Properties predicted by machine learning for possibly hypothetical materials:

With ML-r2SCAN+rVV10, we obtain for Ho2OSe2 (No. 62) (300 K) a frequency at 50% cumulative lattice thermal conductivity of 43.7 cm-1.
With ML-r²SCAN, we obtain for HgZn3O4 (No. 31) (300 K) a frequency at 50% cumulative lattice thermal conductivity of 53.9 cm-1.
Calculations on Na7Mn8Bi2F29 (No. 154) (300 K) with ML-r2SCAN+U yield a frequency at 50% cumulative lattice thermal conductivity of 37.4 cm-1.
Calculations on SrAl12O19 (No. 186) (300 K) with ML-r²SCAN yield a frequency at 50% cumulative lattice thermal conductivity of 122 cm-1.
Calculations on K6ZnS4 (No. 4) (300 K) with ML-r²SCAN yield a frequency at 50% cumulative lattice thermal conductivity of 31.5 cm-1.
Calculations on Cs6K9P5Se15 (No. 63) (300 K) with ML-r2SCAN+rVV10 yield a frequency at 50% cumulative lattice thermal conductivity of 20.3 cm-1.
With ML-r²SCAN, we obtain for Mg2SnGeSb2O12 (No. 102) (300 K) a frequency at 50% cumulative lattice thermal conductivity of 83.6 cm-1.
With ML-r2SCAN+U, we obtain for RbKBa5Nb8O26 (P2/m) (at 300 K) a frequency at 50% cumulative lattice thermal conductivity of 62.2 cm-1.
Calculations on Sr3WO6 (No. 148) (300 K) with ML-r2SCAN+U yield a frequency at 50% cumulative lattice thermal conductivity of 46.1 cm-1.
Calculations on HgMg3Te4 (No. 31) (300 K) with ML-r²SCAN yield a frequency at 50% cumulative lattice thermal conductivity of 20.3 cm-1.
With ML-r2SCAN+rVV10, we obtain for Ra3Sr3Bi2N2 (No. 194) (300 K) a frequency at 50% cumulative lattice thermal conductivity of 39.6 cm-1.
With ML-r2SCAN+rVV10, we obtain for Tl2ZrS3 (No. 11) (300 K) a frequency at 50% cumulative lattice thermal conductivity of 31.6 cm-1.
With ML-r²SCAN, we obtain for Rb2ReH9 (P-62m) (at 300 K) a frequency at 50% cumulative lattice thermal conductivity of 30.4 cm-1.
With ML-r2SCAN+U, we obtain for Mn3V2O8 (No. 212) (300 K) a frequency at 50% cumulative lattice thermal conductivity of 53.5 cm-1.
With ML-r2SCAN+rVV10, we obtain for MgIn2Te2S2 (No. 66) (300 K) a frequency at 50% cumulative lattice thermal conductivity of 31.7 cm-1.
With ML-r²SCAN, we obtain for KGd(SeO4)2 (P-3m1) (at 300 K) a frequency at 50% cumulative lattice thermal conductivity of 50.8 cm-1.
Calculations on Li7SbTe2 (No. 44) (300 K) with ML-r2SCAN+rVV10 yield a frequency at 50% cumulative lattice thermal conductivity of 41.6 cm-1.
Calculations on Ca2P2O7 (No. 74) (300 K) with ML-r²SCAN yield a frequency at 50% cumulative lattice thermal conductivity of 89.1 cm-1.
Calculations on TiMn2Sn2O8 (P4/m) (at 300 K) with ML-r2SCAN+U yield a frequency at 50% cumulative lattice thermal conductivity of 59.9 cm-1.
With ML-r²SCAN, we obtain for InCr2F9 (No. 150) (300 K) a frequency at 50% cumulative lattice thermal conductivity of 54.2 cm-1.
With ML-r²SCAN, we obtain for SnRhF5 (No. 19) (300 K) a frequency at 50% cumulative lattice thermal conductivity of 37.0 cm-1.
With ML-r²SCAN, we obtain for YIn2PS2 (No. 119) (300 K) a frequency at 50% cumulative lattice thermal conductivity of 55.1 cm-1.
Calculations on Ca3InP3 (Pnma) (at 300 K) with ML-r2SCAN+rVV10 yield a frequency at 50% cumulative lattice thermal conductivity of 50.4 cm-1.
Calculations on YScPa2O8 (No. 1) (300 K) with ML-r2SCAN+U yield a frequency at 50% cumulative lattice thermal conductivity of 61.5 cm-1.
With ML-r2SCAN+U, we obtain for HfMn2O6 (No. 12) (300 K) a frequency at 50% cumulative lattice thermal conductivity of 76.2 cm-1.
Calculations on AlAsS4 (I222) (at 300 K) with ML-r2SCAN+rVV10 yield a frequency at 50% cumulative lattice thermal conductivity of 99 cm-1.
Calculations on MnAs2 (No. 20) (300 K) with ML-r²SCAN yield a frequency at 50% cumulative lattice thermal conductivity of 53.0 cm-1.
With ML-r2SCAN+rVV10, we obtain for KSrAs (No. 189) (300 K) a frequency at 50% cumulative lattice thermal conductivity of 43.1 cm-1.
Calculations on YB3O6 (No. 29) (300 K) with ML-r²SCAN yield a frequency at 50% cumulative lattice thermal conductivity of 90 cm-1.
With ML-r²SCAN, we obtain for CdGa4As4Se (No. 160) (300 K) a frequency at 50% cumulative lattice thermal conductivity of 58.8 cm-1.
With ML-r2SCAN+rVV10, we obtain for Cu2SnSiTe3Se (No. 8) (300 K) a frequency at 50% cumulative lattice thermal conductivity of 28.4 cm-1.
Calculations on MnPdF6 (No. 148) (300 K) with ML-r2SCAN+U yield a frequency at 50% cumulative lattice thermal conductivity of 62.6 cm-1.